# Machine-learning estimates

| Compound | Symmetry | Case | Functional | Remark | Result |
|---|---|---|---|---|---|
| Cu2Zr3Ho4Ge2O18 | P-1 | - | ML-r2SCAN | - | hole effective mass mp* 10.8 m0 |
| SrAl10O16 | R3m | - | ML-r2SCAN0 | without LO-TO splitting | ω_max(Γ) 963 cm-1 |
| P2/c InTaO4(010)/F-43m InSb(110) stack | - | - | ML-r2SCAN+rVV10 with HSE06 band edges | - | ΔEv (InTaO4 relative to InSb) -3.06 eV |
| Zn0.4375Cd0.5625Se/In0.875Ga0.125P on InP(001) | - | - | ML-HSE06 + spin-orbit coupling | this method failed a lab check | ΔEv (Zn0.4375Cd0.5625Se relative to In0.875Ga0.125P) -0.39 eV |
| zinc nickel telluride ZnNi2Te6 | I4/mcm | nickel hopping between interstitial positions, ion charge: 2, path: the easiest | ML-r2SCAN+rVV10 on a learned potential's paths | - | activation barrier for hopping 0.71 eV |
| P-43m Cu3TaTe4(110) on Pnnm OsSb2(010) | - | - | ML-r2SCAN+rVV10 with HSE06 band edges | - | ΔEv (Cu3TaTe4 relative to OsSb2) 0.25 eV |
| ScZrFe3Ru | R3m | (0001) surface | ML-r2SCAN | - | work function φ 3.14 eV |
| niobium rhodium carbide Nb2RhC | R-3m | (0001)-oriented surface | ML-r2SCAN+rVV10 | - | work function φ 4.59 eV |
| Pt3Si on AlSb(110) | - | - | ML-r2SCAN with HSE06 band edges | this method failed a lab check | ΦBn 0.98 eV |
| TiN(001) on polar orthorhombic hafnia-structured HfO2(210) | - | - | ML-r2SCAN+rVV10 with HSE06 band edges | - | ΦBn 1.79 eV |
| C18H15NO4 | P-1 | - | ML-r2SCAN | - | conduction-band effective mass 8.2 m0 |
| VTe2–monolayer phosphorene interface | - | - | ML-r2SCAN+rVV10 with HSE06 band edges | this method failed a lab check | ΦBn 0.96 eV |
| Ca3AsBrCl2 | P4/mmm | - | ML-HSE06 | - | predicted bandgap energy 2.45 eV |
| Li0.55Si0.39Mg0.06O1.11 glass | - | - | ML-r2SCAN+rVV10 | a learned potential made the glass | Young's modulus (Y) 76 GPa |
| Na2CaO2 | P-3m1 | - | ML-DD-RSH-CAM with spin-orbit coupling | - | predicted bandgap energy 6.51 eV |
| Ge0.66Nb0.25Hf0.09O2.12 glass | - | - | ML-r2SCAN+rVV10 | a learned potential made the glass | Young's modulus (Y) 54 GPa |